Estimates, from a fitted model

ML-estimated highest phonon frequency [cm^-1]:
Ti0.98Si0.02O 566
indium rhodium oxide (InRhO3) 638
Ba2CO3 1326
cadmium mercury sulfide (Cd0.85Hg0.15S) 312
H7C7O2 3198
sodium calcium aluminum hydride (Na3Ca3AlH12) 1371
barium palladium fluoride (BaPdF4) 502
K2NiO4Si 983
HIORb2 1906
BSV 707
tantalum ruthenium arsenide (TaRuAs) 262
K2Y2SnP2S10 552
NaAg2Sb 175
BiLiP2Se6 493
Si0.97Sb0.03 520
cesium rubidium scandium fluoride (CsRb2ScF6) (#225) 494
Cr6Ge2H2O21W3 1288
magnesium zinc oxide (Mg1.94Zn1.06O4) 682
Sm2Ge2S7 435
Ba2O21Se2Ta6 967
As4GaSe8 305
KFe(WO4)2 1001
CuSeO4 937
potassium lanthanum hydride (KLaH4) 1227